Approximate values from a learned model (not calculations).

ML-r2SCAN+rVV10 predicts that the (213) tetragonal Ir2Si surface (I4/mmm) has a surface energy of 2.62 J/m2.
ML-r2SCAN+rVV10 predicts that sodium iodide (100)/La2TiO5 (001) (remark: this method failed a lab check) has a work of separation of 0.63 J/m².
ML-r²SCAN gives the (10-10) surface of ZrMo2O8 (P-3m1) (from the bulk band edges) an ionization energy of 9.89 eV.
ML-r2SCAN on a learned potential's paths predicts that Sr migration by the vacancy mechanism in SrSc2(SeO3)4 (P-1) (charge: 2, path: the easiest) has a migration barrier of 1.18 eV.
ML-r²SCAN gives hexagonal Sn2Rh3Sb (P-62m) a plasma frequency of 4.61 eV.
ML-r²SCAN predicts that amorphous SiO2/HfO2 with a mixed-oxide dipole layer (75% Sr, 25% Ce) (remark: a learned potential made the glass; this method failed a lab check; the HfO2 is largely crystalline) has a threshold shift of -0.912 V.
ML-r2SCAN+rVV10 with HSE06 band edges gives the interface between nickel (111) and cuprite-type cuprous oxide (111) an electron barrier of 0.98 eV.
ML-r²SCAN gives Pd5In3 on SiGe(110) an interface energy of 0.43 J/m².
ML-r²SCAN predicts that a largely disordered Tl3Ti/amorphous hafnium oxide gate stack, interfacial oxygen 4.5 nm⁻² (remark: a learned potential made the glass; this method failed a lab check) has an effective work function of 4.15 eV.
ML-RPBE gives the (001) surface of Mn9Ga5CoAg3 (P2/m) an adsorption energy of H by RPBE of 0.07 eV.
ML-r²SCAN gives the (100) orthorhombic SrGe2Si4 surface (Immm) a surface energy of 0.67 J/m2.
ML-r2SCAN+rVV10 gives Fm-3m CoSi2(111) on I-42d MgGeAs2(100) (remark: this method failed a lab check) a work of separation of 1.56 J/m².